- Ga16BiAs15 (I-43m): ML-r2SCAN+rVV10, quasi-harmonic to first order mean linear thermal expansion coefficient at 300 K from r2SCAN 6 ×10⁻⁶ K⁻¹
- SrPt2P4 (Fddd): ML-r²SCAN orientation-averaged linear expansion coefficient α(300 K) 8 ×10⁻⁶ K⁻¹
- Ti2Al4V3Au6 (C2): ML-r²SCAN orientation-averaged linear expansion coefficient α(300 K) 11 ×10⁻⁶ K⁻¹
- Ti3Fe2 (P4/mbm): ML-r2SCAN, quasi-harmonic to first order mean linear thermal expansion coefficient at 300 K from r2SCAN 9 ×10⁻⁶ K⁻¹
- WZn7 (Fm-3m): ML-r²SCAN orientation-averaged linear expansion coefficient α(300 K) 17 ×10⁻⁶ K⁻¹
- CoSbO4 (P2/c): ML-r2SCAN, quasi-harmonic to first order mean linear thermal expansion coefficient at 300 K from r2SCAN 6 ×10⁻⁶ K⁻¹
- Li5Sb4 (I4/m): ML-r²SCAN orientation-averaged linear expansion coefficient α(300 K) 28 ×10⁻⁶ K⁻¹
- TiGePb6O10 (Pmn2_1): ML-r²SCAN orientation-averaged linear expansion coefficient α(300 K) 11 ×10⁻⁶ K⁻¹
- La3Mg9Sc2Zn6Pd10 (P1): ML-r²SCAN orientation-averaged linear expansion coefficient α(300 K) 15 ×10⁻⁶ K⁻¹
- AlZr4N3 (P6_3/mmc): ML-r2SCAN, quasi-harmonic to first order mean linear thermal expansion coefficient at 300 K from r2SCAN 7 ×10⁻⁶ K⁻¹
- MgSnAs2 (I-42d): ML-r2SCAN+rVV10 orientation-averaged linear expansion coefficient α(300 K) 5 ×10⁻⁶ K⁻¹
- FeBO3 (R-3c): ML-r2SCAN, quasi-harmonic to first order mean linear thermal expansion coefficient at 300 K from r2SCAN 6 ×10⁻⁶ K⁻¹
- Rb5V7Mo3P2O32 (P212121): ML-r2SCAN, quasi-harmonic to first order mean linear thermal expansion coefficient at 300 K from r2SCAN 14 ×10⁻⁶ K⁻¹
- LaCoNiAs2 (P4/nmm): ML-r2SCAN, quasi-harmonic to first order mean linear thermal expansion coefficient at 300 K from r2SCAN 13 ×10⁻⁶ K⁻¹
- RbMg3Al8 (P3m1): ML-r2SCAN, quasi-harmonic to first order mean linear thermal expansion coefficient at 300 K from r2SCAN 19 ×10⁻⁶ K⁻¹
- Tl4Ti3O12 (R-3): ML-r²SCAN orientation-averaged linear expansion coefficient α(300 K) 10 ×10⁻⁶ K⁻¹